Crystal, Space group, Case, Method, Surface energy [J/m²]
Bi2Pd4Sr3, "C2/m, no. 12", (101) facet, ML-r²SCAN+rVV10, 0.86
Co2Pt3, "P4/m, no. 83", (201) facet, ML-DFT (r2SCAN), 1.85
Fe4S5Te, "P4_2/mnm, no. 136", (001) facet, ML-DFT (r2SCAN), 0.15
As2Cd2F4Sr3, "I4/mmm, no. 139", (105) facet, ML-DFT (r2SCAN), 0.62
BiIn2S4, Imma, (001) surface, ML-r²SCAN+rVV10, 0.30
C3OScZr3, "Amm2, no. 38", (001) facet, ML-DFT (r2SCAN), 1.29
HgOS, R3m, (01-15) surface, ML-r²SCAN+rVV10, 0.25
Ga3NaP4Sn, "P3m1, no. 156", (11-20) facet, ML-DFT (r2SCAN), 0.83